These calculated values have been blurred a little, so none is exact.

The approximate HSE06 value of the metastable transition level below conduction band (+8/+7) for a defect pair of a C dopant on an O site and a C dopant on an O site in α-aluminium oxide (R-3c) (remark: C_O–C_O(+8) may not be converged; the host may rearrange around C_O–C_O(+8); a level of C_O–C_O may be missing) is about 6.91 eV.
Approximate HSE06 + spin-orbit coupling puts the hole barrier from the first layer into the second for InAs/InxGa1−xAs (x = 0.6875), pseudomorphic on InAs(001) at about -0.1 eV.
At the approximate r2SCAN (VASP, relaxed) level, the shift of the electron barrier for substitutional Se on Ge site 19 (7 Ti and 1 Si neighbors) in the amorphous Ti0.50(Si,Ge)0.50 contact film on Si0.5Ge0.5 (wide sample 4) is about 0.02 eV.
With exchange and correlation described by approximate r²SCAN, the partition energy (inside Al0.5Ga0.5As less inside GaAs) for interstitial Cu at the Al0.5Ga0.5As/GaAs(001) interface (1.56·10¹⁴ at./cm²) is -0.22 eV.
In the case of In0.125Al0.4375Ga0.4375P0.875Sb0.125/MgS1−xTex (x = 0.125), pseudomorphic on Ge(110), the hole barrier from the first layer into the second from approximate HSE06 + spin-orbit coupling is 1.40 eV.
The predicted top of the highest hop in which the guest moves for Se migration by the vacancy mechanism in SiC (F-43m, 3C, on Si's site, paired with a vacancy of Si, charge +1, unpaired electrons: 1), using approximate r²SCAN, is 5.36 eV.
Checked the approximate r²SCAN transition level above valence band (+2/+1) for a defect pair of an Al dopant on an Y site and a Ge dopant on an Y site in bixbyite yttrium(III) oxide and got 0.8 eV.
For a defect pair of an Y dopant on a Hf site and the O vacancy in o-hafnium dioxide (Pca2_1), the approximate PBE0 transition level above valence band (+1/0) is about 4.20 eV.
For N on O's site next to Zr on La's site in hexagonal La2O3 (P-3m1) (remark: the host may rearrange around N_O–Zr_La(+5); N_O–Zr_La(+5) may not be converged), approximate r²SCAN gives the transition level above valence band (+5/+3) as about 0.8 eV.
Applied to thallium in iridium at 500 K, approximate r²SCAN gives the free energy of segregation to grain boundaries as about -1.2 eV.
We report the approximate r2SCAN+rVV10 with HSE06 band edges valence offset (film less substrate) for a CrBr3(0001) [R-3]/ZrO2(101) [P4_2/nmc] heterostructure as 0.32 eV.
